Within ML-HSE06 + SOC, the Cd0.5625Mg0.4375Se0.6875Te0.3125–CdSe heterointerface, pseudomorphic on In0.15Ga0.85As(001) (remark: this method failed a lab check) is found to have a CBO (CdSe − Cd0.5625Mg0.4375Se0.6875Te0.3125) of -0.66 eV.

the InxAl1−xP (x = 0.8125)–In0.5Al0.375Ga0.125As0.875P0.125 heterointerface, pseudomorphic on InP(001) was studied in ML-HSE06 + SOC (remark: this method failed a lab check), where its CBO (In0.5Al0.375Ga0.125As0.875P0.125 − In0.8125Al0.1875P) equals -0.13 eV.

Within ML-HSE06 + SOC, the InP–In0.5Al0.125Ga0.375As heterointerface, pseudomorphic on InP(001) (remark: this method failed a lab check) is found to have a CBO (In0.5Al0.125Ga0.375As − InP) of -0.18 eV.

the GaAs1−xSbx (x = 0.0625)–Zn0.8125Cd0.1875S0.75Se0.25 heterointerface, pseudomorphic on GaAs(001) was studied in ML-HSE06 + SOC (remark: this method failed a lab check), where its CBO (Zn0.8125Cd0.1875S0.75Se0.25 − GaAs0.9375Sb0.0625) equals 0.05 eV.

Within ML-HSE06 + SOC, the InxGa1−xAs (x = 0.5)–In0.75Al0.1875Ga0.0625As heterointerface, pseudomorphic on AlP0.3125Sb0.6875(001) (remark: this method failed a lab check) is found to have a CBO (In0.75Al0.1875Ga0.0625As − In0.5Ga0.5As) of 0.10 eV.

the AlxIn1−xN (x = 0.5625)–InxAl1−xN (x = 0.125) heterointerface, pseudomorphic on GaN(0001) was studied in ML-HSE06 + SOC (remark: this method failed a lab check), where its CBO (In0.125Al0.875N − Al0.5625In0.4375N) equals 1.11 eV.

Within ML-HSE06 + SOC, the InxGa1−xAs (x = 0.625)–InxGa1−xAs (x = 0.6875) heterointerface, pseudomorphic on InP(001) (remark: this method failed a lab check) is found to have a CBO (In0.6875Ga0.3125As − In0.625Ga0.375As) of -0.03 eV.

Within ML-HSE06 + SOC, the CdxMg1−xS (x = 0.125)–GaP1−xSbx (x = 0.5) heterointerface, pseudomorphic on Si0.71875Ge0.28125(001) (remark: this method failed a lab check) is found to have a CBO (GaP0.5Sb0.5 − Cd0.125Mg0.875S) of -0.04 eV.

Within ML-HSE06 + SOC, the Al0.125Ga0.875As0.5625Sb0.4375–Al0.5Ga0.5As0.5625P0.4375 heterointerface, pseudomorphic on In0.25Al0.75Sb(001) (remark: this method failed a lab check) is found to have a CBO (Al0.5Ga0.5As0.5625P0.4375 − Al0.125Ga0.875As0.5625Sb0.4375) of 0.05 eV.

Within ML-HSE06 + SOC, the CdSe1−xTex (x = 0.25)–MgS0.4375Se0.0625Te0.5 heterointerface, pseudomorphic on AlSb(110) (remark: this method failed a lab check) is found to have a CBO (MgS0.4375Se0.0625Te0.5 − CdSe0.75Te0.25) of 1.18 eV.

Within ML-HSE06 + SOC, the Si1−xGex (x = 0.4375)–AlxGa1−xAs (x = 0.375) heterointerface, pseudomorphic on Si(001) (remark: this method failed a lab check) is found to have a CBO (Al0.375Ga0.625As − Si0.5625Ge0.4375) of 0.28 eV.

CdS/InAs0.1875P0.8125 on ZnTe(001) was studied in ML-HSE06 + SOC (remark: this method failed a lab check), where its CBO (InAs0.1875P0.8125 − CdS) equals 0.00 eV.

Within ML-HSE06 + SOC, the In0.875Ga0.125As0.625P0.375–InxAl1−xAs (x = 0.25) heterointerface, pseudomorphic on InP(001) (remark: this method failed a lab check) is found to have a CBO (In0.25Al0.75As − In0.875Ga0.125As0.625P0.375) of 0.80 eV.

Within ML-HSE06 + SOC, the AlxGa1−xAs (x = 0.125)–Al0.1875Ga0.8125As0.8125P0.1875 heterointerface, pseudomorphic on InP(001) (remark: this method failed a lab check) is found to have a CBO (Al0.1875Ga0.8125As0.8125P0.1875 − Al0.125Ga0.875As) of 0.15 eV.

Within ML-HSE06 + SOC, GaP/Al0.4375Ga0.5625As0.3125P0.6875 on InP(001) (remark: this method failed a lab check) is found to have a CBO (Al0.4375Ga0.5625As0.3125P0.6875 − GaP) of 0.12 eV.

GaAs0.875P0.125/Zn0.6875Mg0.3125Se on GaAs(001) was studied in ML-HSE06 + SOC (remark: this method failed a lab check), where its CBO (Zn0.6875Mg0.3125Se − GaAs0.875P0.125) equals 0.08 eV.

Al0.6875Ga0.3125As0.75Sb0.25/In0.375Al0.625As0.1875P0.8125 on Al0.1875Ga0.8125P(001) was studied in ML-HSE06 + SOC (remark: this method failed a lab check), where its CBO (In0.375Al0.625As0.1875P0.8125 − Al0.6875Ga0.3125As0.75Sb0.25) equals -0.01 eV.

the In0.4375Al0.1875Ga0.375As–Si1−xGex (x = 0.84375) heterointerface, pseudomorphic on In0.25Ga0.75As(110) was studied in ML-HSE06 + SOC (remark: this method failed a lab check), where its CBO (Si0.15625Ge0.84375 − In0.4375Al0.1875Ga0.375As) equals -0.08 eV.

Within ML-HSE06 + SOC, the Si1−xGex (x = 0.75)–Si1−xGex (x = 0.09375) heterointerface, pseudomorphic on GaAs(110) (remark: this method failed a lab check) is found to have a CBO (Si0.90625Ge0.09375 − Si0.25Ge0.75) of -0.39 eV.

Within ML-HSE06 + SOC, the InAs1−xSbx (x = 0.1875)–In0.625Ga0.375As0.75Sb0.25 heterointerface, pseudomorphic on InAs(001) (remark: this method failed a lab check) is found to have a CBO (In0.625Ga0.375As0.75Sb0.25 − InAs0.8125Sb0.1875) of 0.09 eV.

Within ML-HSE06 + SOC, GaAs0.875P0.125/Al0.875Ga0.125As0.625Sb0.375 on GaAs(001) (remark: this method failed a lab check) is found to have a CBO (Al0.875Ga0.125As0.625Sb0.375 − GaAs0.875P0.125) of 0.02 eV.

InAs0.375P0.625/Zn0.75Mg0.25Se on Ge(110) was studied in ML-HSE06 + SOC (remark: this method failed a lab check), where its CBO (Zn0.75Mg0.25Se − InAs0.375P0.625) equals 0.48 eV.

CdS0.9375Te0.0625/In0.875Al0.125P on InP(001) was studied in ML-HSE06 + SOC (remark: this method failed a lab check), where its CBO (In0.875Al0.125P − CdS0.9375Te0.0625) equals 0.39 eV.

the CdSe–InxGa1−xSb (x = 0.25) heterointerface, pseudomorphic on ZnTe(110) was studied in ML-HSE06 + SOC (remark: this method failed a lab check), where its CBO (In0.25Ga0.75Sb − CdSe) equals 0.63 eV.